Machine-learning estimates, not calculations

Pnnm CaCl2(110) with a Pnma Ca2SiO4(010) overlayer by ML-predicted r2SCAN+rVV10 → work of separation 0.84 J/m²
R-3c RhF3(01-12) with an Immm Na2PtO2(011) overlayer by ML-predicted r2SCAN+rVV10 → work of separation 1.36 J/m²
SrO(001)–V(110) interface by ML-predicted r2SCAN+rVV10 (remark: this method failed a lab check: a work of adhesion's change between two substrates) → work of separation 1.3 J/m²
Fd-3m ScNi2(111) with a Fddd TiGe2(010) overlayer by ML-predicted r2SCAN+rVV10 → work of separation 3.52 J/m²
R3c BiFeO3(11-20) with a P63/mcm Zr5Si3(10-10) overlayer by ML-predicted r2SCAN+rVV10 (remark: this method failed a lab check: work of separation) → work of separation 4.74 J/m²
P6/mmm CoSn(0001) with a Cmcm CaTi2O4(001) overlayer by ML-predicted r2SCAN+rVV10 → work of separation 1.99 J/m²
I4/m Ti5Te4(100) with a P6/mmm YSi2(10-10) overlayer by ML-predicted r2SCAN+rVV10 → work of separation 0.5 J/m²
I4/mcm Ir3Si(001) with an I4/mmm In(001) overlayer by ML-predicted r2SCAN+rVV10 → work of separation 3.31 J/m²
P-3m1 CaI2(0001) with an I41/amd Mo2N(101) overlayer by ML-predicted r2SCAN+rVV10 (remark: this method failed a lab check: work of separation) → work of separation 0.42 J/m²
Pm-3m TbHg(100) with an I4/mcm Mo2B(101) overlayer by ML-predicted r2SCAN+rVV10 → work of separation 3.71 J/m²
Imma SiB3(110) with an Immm LiC(101) overlayer by ML-predicted r2SCAN+rVV10 → work of separation 2.16 J/m²
R-3c Ni3C(10-14) with a Pm-3m YAg(100) overlayer by ML-predicted r2SCAN+rVV10 → work of separation 4.08 J/m²